# Neural-network predictions for known or invented materials (not calculations)

ML-r2SCAN with HSE06 band edges gives manganese on the germanium site in gamma-Mg2GeO4 (at the chemical potential limit most favorable to the defect) (remark: further charges may be stable) a formation energy with Fermi level in mid gap of 1.14 eV.
ML-r2SCAN with HSE06 band edges gives sulfur on the oxygen site in hafnium niobium oxide HfNb3O6 [R-3] (at the chemical potential limit most favorable to the defect) (remark: further charges may be stable) a formation energy with Fermi level in mid gap of 1.46 eV.
ML-r2SCAN with HSE06 band edges predicts that aluminum on the magnesium site in anti-bixbyite Mg3N2 (at the chemical potential limit most favorable to the defect) (remark: further charges may be stable) has a formation energy with Fermi level in mid gap of -0.60 eV.
an ML model of the study of a defect (r2SCAN, against HSE06's band edges) predicts that titanium at an interstitial site in strontium calcium zinc arsenide SrCaZn2As3 [C2/m] (remark: further charges may be stable) has a defect's formation energy in mid-gap, under the growth that favours it of 2.70 eV.
ML-r2SCAN with HSE06 band edges predicts that magnesium on the scandium site in strontium scandium sulfide SrSc2S4 [Pnma] (at the chemical potential limit most favorable to the defect) (remark: further charges may be stable) has a formation energy with Fermi level in mid gap of 0.15 eV.
ML-r2SCAN with HSE06 band edges predicts that Mg on Sm's site in SmInS3 [Pmc21] (in the growth that favours it most) (remark: further charges may be stable) has a formation energy with Fermi level in mid gap of 0.90 eV.
ML-r2SCAN with HSE06 band edges predicts that I on Se's site in BeSe [F-43m] (in the growth that favours it most) (remark: further charges may be stable) has a formation energy with Fermi level in mid gap of 1.53 eV.
ML-r2SCAN with HSE06 band edges predicts that a missing oxygen atom in scandium magnesium zirconium oxide Sc2MgZrO6 [R3] (at the chemical potential limit most favorable to the defect) (remark: further charges may be stable) has a formation energy with Fermi level in mid gap of -0.24 eV.
ML-r2SCAN with HSE06 band edges predicts that iron on the magnesium site in Ba2Mg(BO3)2 [R-3m] (at the chemical potential limit most favorable to the defect) (remark: further charges may be stable) has a formation energy with Fermi level in mid gap of 0.60 eV.
ML-r2SCAN with HSE06 band edges gives antisite tantalum on the lithium sublattice in lithium tantalum sulfide LiTaS3 [Cmcm] (at the chemical potential limit most favorable to the defect) (remark: further charges may be stable) a formation energy with Fermi level in mid gap of 0.36 eV.
ML-r2SCAN with HSE06 band edges predicts that a native cesium interstitial in cesium barium neptunium oxide CsBaNpO4 [I4mm] (at the chemical potential limit most favorable to the defect) (remark: further charges may be stable) has a formation energy with Fermi level in mid gap of 2.01 eV.
ML-r2SCAN+rVV10 with HSE06 band edges predicts that a missing niobium atom in copper niobium sulfide Cu3NbS4 [P-43m] (at the chemical potential limit most favorable to the defect) (remark: further charges may be stable) has a formation energy with Fermi level in mid gap of 1.91 eV.